Neural-network predictions for known or invented materials:

When W2Ti2Hf3Ba4N12 in P1, no. 1 is calculated with ML-DFT-HSE06, the predicted VBM–CBM gap is 0.4 eV.
We ran ML-DFT-HSE06 on RbSO4F in P-1, no. 2 and found that its predicted VBM–CBM gap is 5.3 eV.
We ran ML-DFT-HSE06 on MgInLiSe3 in P4_2nm, no. 102 and found that its predicted VBM–CBM gap is 2.4 eV.
When OsBaO4 in C2/m, no. 12 is calculated with ML-DFT-HSE06, the predicted VBM–CBM gap is 2.0 eV.
We ran ML-GW (G0W0 from r2SCAN) on Al3ScN4 in P6_3mc, no. 186 and found that its predicted VBM–CBM gap is 5.5 eV.
We ran ML-DFT-HSE06 on Ta2BaK2O7 in P2_1/m, no. 11 and found that its predicted VBM–CBM gap is 3.7 eV.
When RbLiTi4Se8 in P312 is calculated with ML-DFT-HSE06, the predicted VBM–CBM gap is 0.5 eV.
When NaCr5O8 in C2/m is calculated with ML-DFT-HSE06, the predicted VBM–CBM gap is 4.2 eV.
When V2Ho5O12 in C2/m, no. 12 is calculated with ML-DFT-HSE06 (remark: 4f levels left out), the predicted VBM–CBM gap is 2.3 eV.
When BaZnOsO6 in P312 is calculated with ML-DFT-HSE06, the predicted VBM–CBM gap is 2.0 eV.
We ran ML-DD-r2SCANH on SrSi4O9 in Ima2, no. 46 and found that its predicted VBM–CBM gap is 9.1 eV.
When Hf3TiGa4O12F4 in P-42m is calculated with ML-DFT-HSE06, the predicted VBM–CBM gap is 4.6 eV.
When Pu2Cl2F3 in C2/m, no. 12 is calculated with ML-DFT-HSE06, the predicted VBM–CBM gap is 0.2 eV.
We ran ML-DFT-HSE06 on Ti4NaN8 in R-3m, no. 166 and found that its predicted VBM–CBM gap is 0.0 eV.
We ran ML-G0W0 with spin-orbit coupling on FrPaAs2 in P63/mmc and found that its predicted VBM–CBM gap is 1.5 eV.
We ran ML-HSEsol on Ta4Zr3Ba8O24 in R-3m, no. 166 and found that its predicted VBM–CBM gap is 4.6 eV.
When UOF4 in R3m is calculated with ML-DFT-HSE06, the predicted VBM–CBM gap is 4.9 eV.
We ran ML-DFT-HSE06 on GeOsTe6 in C2/m, no. 12 and found that its predicted VBM–CBM gap is 0.1 eV.
We ran ML-PBE0 on Ba7Ca2Hf12O15C6N20 in P1, no. 1 and found that its predicted VBM–CBM gap is 4.7 eV.
When Ga2AgS4 in I-4, no. 82 is calculated with ML-DFT-HSE06, the predicted VBM–CBM gap is 0.0 eV.
We ran ML-DFT-HSE06 on EuYCuS3 in Cmcm and found that its predicted VBM–CBM gap is 1.4 eV.
When MoTe15O48 in R-3, no. 148 is calculated with ML-DFT-HSE06, the predicted VBM–CBM gap is 2.8 eV.
We ran an ML model of an optimally tuned hybrid with spin-orbit coupling on Cs5CaCr3I13 in P21/c and found that its predicted VBM–CBM gap is 2.9 eV.
When FeSnMg2Sb2 in Ibam, no. 72 is calculated with ML-DFT-HSE06, the predicted VBM–CBM gap is 0.0 eV.
We ran ML-DFT-HSE06 on Al9Ti5Y3Te12S8 in Pm, no. 6 and found that its predicted VBM–CBM gap is 0.8 eV.
We ran ML-DFT-HSE06 on InZn3AgS5 in P2_1, no. 4 and found that its predicted VBM–CBM gap is 2.4 eV.
We ran ML-DFT-HSE06 on PtFeK4O6 in C2, no. 5 and found that its predicted VBM–CBM gap is 0.5 eV.
When Fe3TeAu8 in P2, no. 3 is calculated with ML-DFT-HSE06, the predicted VBM–CBM gap is 0.0 eV.
We ran ML-HSE06+D3 on Sb2Ga4S9 in P2_1/m, no. 11 and found that its predicted VBM–CBM gap is 2.7 eV.
When Mo8Sc7LaBa16O48 in I4/mmm, no. 139 is calculated with ML-DFT-HSE06, the predicted VBM–CBM gap is 1.0 eV.
When CsDyS2 in P63/mmc is calculated with an ML model of an optimally tuned hybrid with spin-orbit coupling (remark: 4f levels left out), the predicted VBM–CBM gap is 3.7 eV.
We ran ML-DFT-HSE06 on Au3Rb2CsAs2 in R-3m, no. 166 and found that its predicted VBM–CBM gap is 1.8 eV.